Please note that all values here are machine-learned estimates of the indicated method's results, not actual calculations or measurements. Some random noise has been added.

[estimated HSE06] The neutral binding energy (referenced to the two isolated neutral defects, positive if pairing is favoured) for a single Ru interstitial and the N_Si substitutional defect in adjacent positions in the Si lattice is 1.85 eV.
Next is a single Ta interstitial and the Al_i defect side by side in SiGe, ordered as zinc blende (the real alloy is random), where estimated HSE06 puts the pair binding energy (neutral charge states, negative if unbound) at about 0.78 eV.
Going by estimated HSE06, the binding energy (neutral pair relative to its separate neutral parts, positive if bound) for In on the Ge sublattice as a nearest neighbour of Mn on a host lattice site in germanium should be 0.2 eV.
For the interstitial trapping energy (energy before capture minus energy after, neutral charge states throughout) of Si containing the Ni interstitial attached to a single GeV defect, estimated HSE06 yields 3.9 eV.
Q: What is the estimated HSE06 overall binding energy for a vacancy whose nearest neighbours include three Si and one In in Ge (Fd-3m) (remark: all defects neutral)? A: about 1.7 eV.
The estimated HSE06 prediction for the defect-defect binding energy of SiGe, ordered as zinc blende (the real alloy is random) with the H-on-Si substitution sitting right next to Re at a site normally held by Si (remark: all defects neutral) is 0.8 eV.
The value we adopt for the estimated HSE06 defect-pair binding energy of the Nb interstitial as a nearest neighbour of interstitial O in SiGe (F-43m) (remark: all defects neutral) is 0.62 eV.
Estimated HSE06 predicts the binding energy (drop in energy from two distant neutral defects to one neutral pair) for SiGe, ordered as zinc blende (the real alloy is random) with the Ag-on-Ge substitution sitting right next to substitutional As on the Si site to be 1.5 eV.
Applied to the first-neighbour pair formed by an interstitial vanadium atom and interstitial Cr in SiGe, estimated HSE06 gives the pair stabilization energy (energy saved by combining two neutral defects into a neutral complex) as 1.1 eV.
For the neutral-pair binding energy for B on the Si sublattice as a nearest neighbour of a single Fe interstitial in SiGe, ordered as zinc blende (the real alloy is random), the estimated HSE06 value is about 1.2 eV.
